Surrogate-model predictions

crystal, method, remark, work of separation [J/m²]
AlPO4(10−12)–Zn(0001) interface, ML-estimated r2SCAN+rVV10, this method failed a lab check: a work of adhesion's change between two substrates, 0.28